Machine-learning estimates, not calculations

Within ML-estimated DFT-HSE06, a pair made of Ag incorporated on the Al sublattice and Li incorporated on the Al sublattice (Ag_{Al}–Li_{Al}) in wurtzite aluminum nitride is found to have an E_b (E_F = E_v + E_g/2, positive = bound) of -1.11 eV. Within ML-predicted DFT-HSE06, Ta on Cd's site next to a vacancy of Te in zinc-blende CdTe (space group F-43m) is found to have an E_b ((Ta_{Cd}-Va_{Te})• from Ta_{Cd}• + Va_{Te}×, positive = bound) of 0.18 eV. Within estimated DFT-HSE06, a pair made of Ca incorporated on the Ga sublattice and a N self-interstitial (Ca_{Ga}–N_{i}) in wurtzite gallium nitride (space group #186) is found to have an E_b (E_F = E_v + E_g/2, positive = bound) of 0.91 eV. Within ML-estimated DFT-HSE06, a pair made of Cu incorporated on the W sublattice and Sc incorporated on the W sublattice (Cu_{W}–Sc_{W}) in 2H-tungsten diselenide is found to have an E_b ((Cu_{W}-Sc_{W})× from Cu_{W}× + Sc_{W}×, positive = bound) of 1.01 eV.